Estimates for ideal, clean interfaces

Calculations on the InAs(110)/Cu2CdSiTe4(110) interface with ML-predicted r2SCAN+rVV10 yield a work of separation of 0.71 J/m².
Calculations on P4/mbm Nb3Si2(100) on P-62m CaAgAs(10-10) with ML-predicted r2SCAN+rVV10 (remark: this method failed a lab check: work of separation) yield a work of separation of 2.31 J/m².
With ML-predicted r2SCAN+rVV10, we obtain for Cmcm TaB(010) on R-3m KNdS2(0001) (remark: this method failed a lab check: work of separation) a work of separation of 0.66 J/m².
With ML-predicted r2SCAN+rVV10, we obtain for R-3c CaCO3(10-14) on Pnma LaBO3(100) a work of separation of 1.24 J/m².
Calculations on the CaTiO3(010)/AgAuF4(100) interface with ML-predicted r2SCAN+rVV10 yield a work of separation of 1.09 J/m².
With ML-predicted r2SCAN+rVV10, we obtain for the CdP2(100)/MgGeN2(010) interface a work of separation of 1.4 J/m².
Calculations on Fm-3m CaS(100) on P63/mmc K3P(0001) with ML-predicted r2SCAN+rVV10 yield a work of separation of 0.3 J/m².
With ML-predicted r2SCAN+rVV10, we obtain for the PrMg(100)/FeSi(100) interface (remark: this method failed a lab check: work of separation) a work of separation of 3.14 J/m².
With ML-predicted r2SCAN+rVV10, we obtain for the LiOH(001)/PrOCl(001) interface a work of separation of 0.2 J/m².
With ML-predicted r2SCAN+rVV10, we obtain for scheelite-type HfGeO4(112) covered by CuAu(101) (remark: this method failed a lab check: a work of adhesion's change between two substrates) a work of separation of 1.16 J/m².
With ML-predicted r2SCAN+rVV10, we obtain for the BaZrO3(110)/tetragonal HfO2(100) interface a work of separation of 1.57 J/m².
Calculations on the SrNbO3(010)/NdSe(100) interface with ML-predicted r2SCAN+rVV10 yield a work of separation of 2.43 J/m².